Surrogate-model predictions

## Pm-3n Nb3Au(110) on Fm-3m Ni(110)
ML-r2SCAN+rVV10 results
separation work: 5 J/m^2

## titanium monoxide (20-1) [C2/m]/Ba<sub>2</sub>ZrO<sub>4</sub>(001) [I4/mmm] interface
ML-r2SCAN+rVV10 results
remark: this method failed a lab check: work of separation
separation work: 1.3 J/m^2

## tungsten(110) [Im-3m]/beryllium carbide (111) [Fm-3m] interface
ML-r2SCAN+rVV10 results
remark: this method failed a lab check: work of separation
separation work: 1.9 J/m^2

## Hf<sub>3</sub>Si<sub>2</sub>(100) [P4/mbm]/Cu<sub>6</sub>Sn<sub>5</sub>(001) [C2/c] interface
ML-r2SCAN+rVV10 results
separation work: 3.2 J/m^2

## P-421c Pd4S(001) on Pm-3m RuAl(111)
ML-r2SCAN+rVV10 results
separation work: 4.7 J/m^2

## lanthanum rhodate (100) [Pnma]/silver sulfate (011) [Fddd] interface
ML-r2SCAN+rVV10 results
separation work: 1.4 J/m^2

## P6/mmm YSi2(10-11) on P21 HfZrO4(001) [ferroelectric hafnia (100)]
ML-r2SCAN+rVV10 results
remark: this method failed a lab check: work of separation
separation work: 1.1 J/m^2

## potassium(110) [Im-3m]/trinickel diselenide (10-11) [R32] interface
ML-r2SCAN+rVV10 results
separation work: 1.1 J/m^2